Approximate values from a learned model for materials that may not exist:

With ML-r2SCAN+rVV10, we obtain for melt-quenched amorphous Ge₁₇Sb₄₃S₄₀ (remark: a learned potential made the glass) a density of 4.57 g/cm³. Calculations on amorphous Hf37Ti33Zr30 oxide with ML-r2SCAN+rVV10 (remark: a learned potential made the glass) yield a density of 6.54 g/cm³. With ML-r2SCAN+rVV10, we obtain for melt-quenched amorphous 78.9SiO₂·8.1Nb₂O₅·8.6TiO₂·4.3PbO (remark: a learned potential made the glass) a density of 2.82 g/cm³. Calculations on melt-quenched amorphous Si₀.₆₁Sr₀.₃₂B₀.₀₇O₀.₈₄N₀.₅₃₇ with ML-r2SCAN+rVV10 (remark: a learned potential made the glass) yield a density of 3.32 g/cm³.